# Properties predicted by machine learning for real and hypothetical materials

Calculations on LiAl3SnAu3 (space group P63mc) with ML-r2SCAN yield a rms Fermi velocity of 8.6 ×10⁵ m/s.
Calculations on intermetallic CaAu6In3 (space group P1, no. 1) with ML-r2SCAN yield a rms Fermi velocity of 7.07 ×10⁵ m/s.
With ML-r2SCAN, we obtain for Zn2NiCo (space group P4/mmm) a rms Fermi velocity of 5.31 ×10⁵ m/s.
With ML-r2SCAN, we obtain for LaMgNiFe (space group Cmc21) a rms Fermi velocity of 2.28 ×10⁵ m/s.
Calculations on strontium cobalt germanide (SrCo2Ge2) (space group I4/mmm, no. 139) with ML-r2SCAN yield a rms Fermi velocity of 4.57 ×10⁵ m/s.
Calculations on strontium chromium sulfide (SrCr5S8) (space group C2/m, no. 12) with ML-r2SCAN yield a rms Fermi velocity of 1.77 ×10⁵ m/s.
With ML-r2SCAN, we obtain for MnRhAl (space group P4/nmm) a rms Fermi velocity of 4.82 ×10⁵ m/s.
With ML-r2SCAN, we obtain for intermetallic Ca3Mg2Ag4 (space group C2/m, no. 12) a rms Fermi velocity of 6.49 ×10⁵ m/s.
Calculations on WCu2Pd4 (space group C2/m) with ML-r2SCAN yield a rms Fermi velocity of 3.68 ×10⁵ m/s.
Calculations on intermetallic Ta2WMn (space group P4/mmm, no. 123) with ML-r2SCAN yield a rms Fermi velocity of 6.37 ×10⁵ m/s.
With ML-r2SCAN, we obtain for SeNi2Al (space group P63/mmc) a rms Fermi velocity of 4.03 ×10⁵ m/s.
With ML-r2SCAN, we obtain for intermetallic YPt3Sn2 (space group C2/m, no. 12) a rms Fermi velocity of 4.20 ×10⁵ m/s.
With ML-r2SCAN, we obtain for intermetallic La4IrPt (space group C2/m, no. 12) a rms Fermi velocity of 3.66 ×10⁵ m/s.
Calculations on Sr2Al4Zn3Pd2Pt (space group P4/nmm, no. 129) with ML-r2SCAN yield a rms Fermi velocity of 6.71 ×10⁵ m/s.
With ML-r2SCAN, we obtain for titanium strontium silicide (TiSr4Si2) (space group P4_2/mnm, no. 136) a rms Fermi velocity of 1.72 ×10⁵ m/s.
With ML-r2SCAN, we obtain for Y3Ni2IrAl3 (space group P-62m) a rms Fermi velocity of 3.53 ×10⁵ m/s.
Calculations on manganese nickel sulfide (MnNiS2) (space group Cmcm, no. 63) with ML-r2SCAN+rVV10 yield a rms Fermi velocity of 2.71 ×10⁵ m/s.
Calculations on Sc4PdZn2Al (space group R-3m) with ML-r2SCAN yield a rms Fermi velocity of 4.04 ×10⁵ m/s.
With ML-r2SCAN+rVV10, we obtain for Sn6PTe3S2 (space group C2/m, no. 12) a rms Fermi velocity of 6.50 ×10⁵ m/s.
Calculations on intermetallic Ni2VGa (space group Fm-3m, no. 225) with ML-r2SCAN yield a rms Fermi velocity of 2.77 ×10⁵ m/s.
Calculations on intermetallic MgCo6Ga6 (space group Immm, no. 71) with ML-r2SCAN yield a rms Fermi velocity of 3.89 ×10⁵ m/s.
Calculations on NBiPd2Ge2 (space group P-3m1, no. 164) with ML-r2SCAN yield a rms Fermi velocity of 7.34 ×10⁵ m/s.
Calculations on intermetallic Pt2CuAu (space group R-3m, no. 166) with ML-r2SCAN yield a rms Fermi velocity of 8.0 ×10⁵ m/s.
Calculations on Pt4LiCu (space group P4/mmm) with ML-r2SCAN yield a rms Fermi velocity of 5.79 ×10⁵ m/s.